Properties predicted by machine learning for real and hypothetical materials (not simulated directly).

crystal, symmetry, system, functional, remark, E_form at the VBM (q = +1) [eV]
Sr6As3P, P2_1/c, "Ti atom occupying a Sr lattice site, at the allowed chemical potentials that minimize its formation energy", ML-r2SCAN+rVV10 with HSE06 band edges, further charges may be stable, 0.84
Sc2O3, Pbcn, "interstitial H, in the growth that favours it most", ML-r2SCAN with HSE06 band edges, further charges may be stable, -1.84
HgBaO2, R-3m, "Ba-site vacancy, at the allowed chemical potentials that minimize its formation energy", ML-r2SCAN with HSE06 band edges, further charges may be stable, 4.02
AcBa2SbO6, C2/m, "O-site vacancy, at the allowed chemical potentials that minimize its formation energy", ML-r2SCAN with HSE06 band edges, further charges may be stable, -0.99
Y2Si2O7, P21/c, "F on O's site, in the growth that favours it most", ML-r2SCAN with HSE06 band edges, further charges may be stable, -3.17
scandium(III) sulfide, Fddd, "N atom occupying a S lattice site, at the allowed chemical potentials that minimize its formation energy", ML-r2SCAN with HSE06 band edges, further charges may be stable, 2.45
WMoLu2S9, R-3, "Lu on the W site, at the allowed chemical potentials that minimize its formation energy", ML-r2SCAN with HSE06 band edges, further charges may be stable, 2.52
Li2KRbO2, Pcca, "vanadium atom occupying a Li lattice site, at the allowed chemical potentials that minimize its formation energy", ML-r2SCAN with HSE06 band edges, further charges may be stable, 1.10